Estimated by a model fitted to DFT

At the ML-predicted DFT-HSE06 level, the As-Te pair (As_Zn–Te_S) in sphalerite (zinc sulfide) (remark: shallow levels aren't counted) shows an Ec − ε(+/−) of 1.2 eV.